{"compound": "NASICON-type sodium zirconium phosphate", "method": "ML-r2SCAN", "remark": "without LO-TO splitting", "highest zone-center phonon [cm⁻¹]": 1219}
{"compound": "MnGeAl₂", "space_group": "R3̄m, rhombohedral", "method": "ML-r2SCAN", "bulk modulus [GPa]": 86}
{"compound": "PbBi₃", "space_group": "Cmcm, orthorhombic", "system": "(130) surface", "method": "ML-r2SCAN", "work function [eV]": 3.98}
{"compound": "ZrSiS–monolayer HfS₂ interface", "method": "ML-r2SCAN+rVV10 with HSE06 band edges", "remark": "this method failed a lab check", "electron barrier [eV]": 0.27}